# Neural-network predictions (not first-principles results)

Ag (100) (Fm-3m)/MgO2H2 (0001) (P-3m1) interface | ML-r2SCAN+rVV10 (remark: this method failed a lab check) | interface separation energy: 0.40 J/m²
WNb5Li5O18 [P1, triclinic], T = 300 K | ML-DFT-r2SCAN | isotopically pure lattice thermal conductivity: 3.4 W m⁻¹ K⁻¹
tin indium silicon oxide glass (In/(Sn+In+Si) = 0.19, Si/(Sn+In+Si) = 0.09) | ML-r2SCAN+rVV10 (remark: a learned potential made the glass) | energy of formation ΔEf: -1.85 eV/atom
LuPO4 [I41/amd] | ML-DFT-HSE06 | estimated E_gap: 8.14 eV